Neural-network predictions for possibly hypothetical materials (not calculations)

ML-r2SCAN meta-GGA predicts that amorphous Si$_{0.58}$Ti$_{0.42}$O$_{1.714}$N$_{0.19}$ (remark: a learned potential made the glass) has a static dielectric constant of 9.1.

ML-r2SCAN meta-GGA predicts that vanadium rhenium silicide (VReSi₄) [C2/m] has a formation energy of -0.40 eV per atom.